Rough figures, taken from calculations and perturbed at random.

We consider an interstitial copper impurity at the film-substrate interface of Si₀.₇₅Ge₀.₂₅ on Si(001) (1.69 x 10^14 cm^-2) (remark: the alloy is an ordered stand-in), for which the approximate HSE partition energy (inside Si0.75Ge0.25 less inside Si) is 0.02 eV.
For a (11-24) grain boundary in Ru with S in hole 1, the segregation energy per defect expected from approximate r²SCAN is -2.7 eV.
Estimated conduction band offset (AlN less GaN) for the interface between AlN and the GaN(0001) substrate (approximate HSE): 1.35 eV.
Modelling Ta migration by the vacancy mechanism in Ni (Fm-3m, fcc, on Ni's site, paired with a vacancy of Ni) with approximate r²SCAN, one finds that the solute-vacancy binding energy (positive if they attract) is about 0.10 eV.
For In₀.₅Al₀.₅As on In₀.₅Ga₀.₅As(001) with Cl incorporated interstitially at the interface (1.44 x 10^14 cm^-2), approximate r²SCAN gives the segregation energy (from the interior of In0.5Ga0.5As) as -0.17 eV.
